Machine-learning estimates, not calculations

Formula  Method  Remark  Ideal work of separation (W_sep) [J/m2]
Pm-3m MgAg(100) on Fddd RuAl2(001)  ML-r2SCAN+rVV10  this method failed a lab check: work of separation  2.25